However they are worded, all statements below give machine-learned estimates of the named method's results, not calculations or measurements. Some random noise has been added.

The entry for Pt3Sn (111) on O-terminated delafossite-structured PdCoO2 (0001) with F at a dose of 4.5e14 cm^-2 between them (remark: not checked against measurements) records the ML-r2SCAN meta-GGA separation energy per unit area (after relaxation, impurity kept on the side that minimizes the energy) as 0.58 J/m2.
The ML-r²SCAN+rVV10 result for the relaxed film-substrate work of separation of the Y (0001)/Ta-terminated CuAl2-structured Ta2B (001) boundary decorated with 9.7e14 atoms/cm² of H (remark: this method has passed no lab check, and failed one on pairs that react) is 2.5 J/m2.
This section concerns Sn (100) bonded to rock salt-structured VN (001) with Si at 1.12 monolayer coverage in between (remark: not checked against measurements), whose film-substrate work of separation (including relaxation, with the impurity remaining on the surface where it is more stable) in ML-r2SCAN meta-GGA is 0.6 J/m2.
The impurity-modified work of separation for Au (111) on rutile-structured SnO2 (101) with 8.3 atoms/nm² of Cl trapped beneath the film (remark: this method failed a lab check: a work of adhesion's change between two substrates), according to ML-r²SCAN+rVV10, is 0.5 J/m2.
The predicted relaxed work of separation (cost per unit area of detaching the film, with the impurity on the more favourable face) for Ti (0001) deposited over N impurities at 1.2e15 cm⁻² on niobium monoxide-structured NbO (110) (remark: not checked against measurements), using ML-r2SCAN meta-GGA, is about 2.63 J/m2.
The ML-r2SCAN meta-GGA result for the relaxed adhesion energy (work per area to split the interface, minimized over which surface keeps the impurity) of the Sn (100)/Fe2P-structured Pd2Si (11-21) interface after the addition of Cl at an areal density of 10.4 nm^-2 (remark: not checked against measurements) is about 0.32 J/m2.
Note on an interface holding a sheet density of 4.5e14 B atoms per cm² between Au (111) and pseudobrookite-structured Ta3N5 (011) (remark: not checked against measurements): work of separation after relaxation with ML-r2SCAN meta-GGA is 0.8 J/m2.
For the RuAl (110)-on-ζ-Fe2N-structured W2C (111) interface carrying 10.2 atoms of C per square nanometre (remark: this method has passed no lab check, and failed one on pairs that react), the relaxed interfacial work of separation expected from ML-r²SCAN+rVV10 is 3.73 J/m2.
The ML-r2SCAN meta-GGA result for the work of separation of the Mo (110)/ZrO2 (001) (tetragonal zirconia type) junction incorporating C at 1/3 monolayer coverage (remark: not checked against measurements) is 1.13 J/m2.
In the case of the Cu (111)-on-trigonal boria-structured B2O3 (01-11) interface carrying N at a dose of 6.4e14 cm^-2 (remark: not checked against measurements), the relaxed adhesion energy (work per area to split the interface, minimized over which surface keeps the impurity) from ML-r2SCAN meta-GGA is 0.07 J/m2.
